- Pt$_{8}$In$_{2}$P(102) in P4/mmm, no. 123: ML-DFT (r2SCAN) tensile surface stress averaged over directions 2.26 N/m
- RbCrSnSe$_{4}$(001) in Pm, no. 6: ML-DFT (r2SCAN) tensile surface stress averaged over directions 0.03 N/m
- Nb$_{9}$O$_{21}$(AsO$_{4}$) in I$\bar{4}$, no. 82, (120) face: ML-DFT (r2SCAN) tensile surface stress averaged over directions 0.84 N/m
- Ca$_{4}$LaAlSiN$_{6}$(001) in P$\bar{1}$, no. 2: ML-DFT (r2SCAN) tensile surface stress averaged over directions 0.57 N/m
- CaHg$_{4}$Te$_{5}$(100) in I$\bar{4}$m2, no. 119: ML-r2SCAN+rVV10 tensile surface stress averaged over directions 0.30 N/m
- VSi$_{2}$(11$\bar{2}$0) in P6$_{4}$22, no. 181: ML-DFT (r2SCAN) tensile surface stress averaged over directions 1.79 N/m
- GeBi(001) in I4/mmm, no. 139: ML-DFT (r2SCAN) tensile surface stress averaged over directions 0.39 N/m
- NiSnWO$_{6}$(11$\bar{2}$0) in P$\bar{3}$1c, no. 163: ML-r2SCAN+U tensile surface stress averaged over directions 0.29 N/m